Machine-learning estimates, not calculations

GaAs(110) (F-43m) with a Pt(100) (Fm-3m) overlayer by surrogate r²SCAN+rVV10 (remark: this method failed a lab check: work of separation) => work of interfacial separation 3.14 J/m²
SiO2(101) (I-42d) with a Hf3AlN(010) (Cmcm) overlayer by surrogate r²SCAN+rVV10 (remark: this method failed a lab check: work of separation) => work of interfacial separation 3.05 J/m²
PbBi2S4(001) (Pnma) with a Mo(110) (Im-3m) overlayer by surrogate r²SCAN+rVV10 (remark: this method failed a lab check: work of separation) => work of interfacial separation 2.53 J/m²
CuI(110) (F-43m) with a Sr3BiN(110) (Pm-3m) overlayer by surrogate r²SCAN+rVV10 => work of interfacial separation 0.56 J/m²
CdSiAs2(110) (I-42d) with an InGaO3(10-12) (P63/mmc) overlayer by surrogate r²SCAN+rVV10 => work of interfacial separation 1.54 J/m²
Ga2O3(0001) (corundum structure) covered by Rh(001) by surrogate r²SCAN+rVV10 (remark: this method failed a lab check: a work of adhesion's change between two substrates) => work of separation (WoS) 1.54 J/m²
P-6m2 ZrTe(10-10) on P4/mbm Hf3Si2(111) by surrogate r²SCAN+rVV10 => work of interfacial separation 1.53 J/m²
Mo2C(110) (ζ-Fe2N type) covered by Ca(001) by surrogate r²SCAN+rVV10 (remark: this method has passed no lab check, and failed one on pairs that react) => work of separation (WoS) 2.46 J/m²
I4/mcm Co2B(211) on C2/m As2Te3(201) by surrogate r²SCAN+rVV10 (remark: this method failed a lab check: work of separation) => work of interfacial separation 2.05 J/m²
SrZnO2(100) (Pnma) with a PtSn(10-11) (P63/mmc) overlayer by surrogate r²SCAN+rVV10 (remark: this method failed a lab check: work of separation) => work of interfacial separation 1.09 J/m²
KAs(010) (P212121) with a BN(0001) (P63/mmc) overlayer by surrogate r²SCAN+rVV10 => work of interfacial separation 0.22 J/m²
LaLuO3(001) (Pnma) with a Pd3Te2(010) (Cmcm) overlayer by surrogate r²SCAN+rVV10 (remark: this method failed a lab check: work of separation) => work of interfacial separation 1.04 J/m²